Throughout this document, values are a machine-learned model's estimates of what the named functional would produce, not calculations or measurements. Some random noise has been added.

When the 1NN complex of B substituting for Al with the Al monovacancy in α-Al2O3 is treated with estimated HSE06, the neutral-state binding energy is 1.2 eV.
Estimated HSE06 predicts the binding energy for the nearest-neighbour pair of a single Cr interstitial and Br at a site normally held by Ge in SiGe, ordered as zinc blende (the real alloy is random) (remark: all defects neutral) to be 2.2 eV.
Density functional theory with estimated HSE06 puts the defect-pair binding energy (all species neutral, positive for attraction) for a single O interstitial directly beside a substitutional La atom in Ge at 1.4 eV.
Estimated HSE06 predicts the total association energy (energy released when the vacancy and all dopants come together, all species neutral) for the ZnGaV cluster in silicon to be 3.37 eV.
